# Properties predicted by machine learning

ML-r2SCAN+U run on KBaLaTi2ReO9 in Cm finished: largest phonon band gap = 49 cm^-1
ML-r²SCAN run on cubic BaMg3(ZrO3)4 in Fm-3m finished: largest phonon band gap = 42 cm^-1
ML-r2SCAN+rVV10 run on monoclinic CrV2S6 in C2/m finished: largest phonon band gap = 3 cm^-1
ML-r²SCAN run on BaCa3Co8Ge8 in P-6m2 finished: largest phonon band gap = 5 cm^-1
ML-r²SCAN run on cubic LiCo5S8 in F-43m finished: largest phonon band gap = 20 cm^-1
ML-r²SCAN run on cubic Zn6Co10Sn4Ge5 in Fd-3m finished: largest phonon band gap = 5 cm^-1
ML-r2SCAN+rVV10 run on rhombohedral MgSnSb2 in R3m finished: largest phonon band gap = 61 cm^-1
ML-r2SCAN+U+rVV10 run on monoclinic KTlMnBr4 in P21/m finished: largest phonon band gap = 43 cm^-1
ML-r2SCAN+U run on tetragonal MgMn(SO4)2 in I-4m2 finished: largest phonon band gap = 331 cm^-1
ML-r²SCAN run on InAuGa2O4 in P-6m2 finished: largest phonon band gap = 10 cm^-1
ML-r²SCAN run on rhombohedral Sc6SO12 in R-3 finished: largest phonon band gap = 31 cm^-1
ML-r²SCAN run on triclinic Np2Nb4Bi12O33 in P-1 finished: largest phonon band gap = 29 cm^-1
ML-r2SCAN+rVV10 run on orthorhombic RaPdSe2 in Cmcm finished: largest phonon band gap = 13 cm^-1
ML-r2SCAN+U run on CaV2Cr3P2O15 in Pm finished: largest phonon band gap = 169 cm^-1
ML-r2SCAN+rVV10 run on monoclinic ordered Hf0.5Ti0.5S2 in C2/m finished: largest phonon band gap = 0 cm^-1
ML-r²SCAN run on hexagonal Ca3C3Se in P-6m2 finished: largest phonon band gap = 648 cm^-1